Surrogate-model predictions

{"formula": "TiB2(0001) [P6/mmm] on an InGaN2(100) [Pmc21] [wurtzite (11-20)] substrate", "xc": "ML-r²SCAN+rVV10", "remark": "this method failed a lab check: work of separation", "ideal work of separation (W_sep) [J/m²]": 4.59}
{"formula": "YSi2(001) [I41/amd] on a Rh2P(110) [Fm-3m] substrate", "xc": "ML-r²SCAN+rVV10", "ideal work of separation (W_sep) [J/m²]": 3.2}
{"formula": "Ni(111) on V-ended VB2(0001) (aluminium diboride structure)", "xc": "ML-r²SCAN+rVV10", "remark": "this method has passed no lab check, and failed one on pairs that react", "separation work [J/m²]": 5.47}
{"formula": "HfSiS(001) [P4/nmm] on a K2SnCl6(100) [Fm-3m] substrate", "xc": "ML-r²SCAN+rVV10", "remark": "this method failed a lab check: work of separation", "ideal work of separation (W_sep) [J/m²]": 0.21}
{"formula": "RuAl(110)/ThO2(110) interface", "xc": "ML-r²SCAN+rVV10", "remark": "this method failed a lab check: a work of adhesion's change between two substrates", "separation work [J/m²]": 1.25}
{"formula": "Zn2V2O7(110) [C2/m] on a SrS2(112) [I4/mcm] substrate", "xc": "ML-r²SCAN+rVV10", "ideal work of separation (W_sep) [J/m²]": 0.86}
{"formula": "Os(0001)/BaSO4(100) interface", "xc": "ML-r²SCAN+rVV10", "remark": "this method failed a lab check: a work of adhesion's change between two substrates", "separation work [J/m²]": 0.65}
{"formula": "Fd-3m Bi2Ir2O7(111) on Cmcm CaSO4(100)", "xc": "ML-r²SCAN+rVV10", "remark": "this method failed a lab check: work of separation", "ideal work of separation (W_sep) [J/m²]": 0.93}
{"formula": "YAg(110) [Pm-3m] on a Nb3Si2(100) [P4/mbm] substrate", "xc": "ML-r²SCAN+rVV10", "ideal work of separation (W_sep) [J/m²]": 2.88}
{"formula": "CoAl(110)/Li3PO4(010) interface", "xc": "ML-r²SCAN+rVV10", "remark": "this method failed a lab check: a work of adhesion's change between two substrates", "separation work [J/m²]": 0.52}
{"formula": "P-6m2 MoP(10-10) on P21/m HfSe3(001)", "xc": "ML-r²SCAN+rVV10", "remark": "this method failed a lab check: work of separation", "ideal work of separation (W_sep) [J/m²]": 0.47}
{"formula": "Ti(10-10) [P63/mmc] on a CaSnO3(010) [Pnma] substrate", "xc": "ML-r²SCAN+rVV10", "remark": "this method failed a lab check: work of separation", "ideal work of separation (W_sep) [J/m²]": 4.51}
{"formula": "NbN(10-12) [P-6m2] on a Rh(100) [Fm-3m] substrate", "xc": "ML-r²SCAN+rVV10", "ideal work of separation (W_sep) [J/m²]": 5.15}
{"formula": "I4/mmm Ba2HfS4(001) on P-4m2 Ga2AsP(001) [zincblende (100)]", "xc": "ML-r²SCAN+rVV10", "ideal work of separation (W_sep) [J/m²]": 0.61}
{"formula": "ZrGe2(021) [Cmcm] on a Ti5Si3(10-11) [P63/mcm] substrate", "xc": "ML-r²SCAN+rVV10", "ideal work of separation (W_sep) [J/m²]": 3.03}
{"formula": "PtSn(10-10) [P63/mmc] on a CaS(100) [Fm-3m] substrate", "xc": "ML-r²SCAN+rVV10", "remark": "this method failed a lab check: work of separation", "ideal work of separation (W_sep) [J/m²]": 0.77}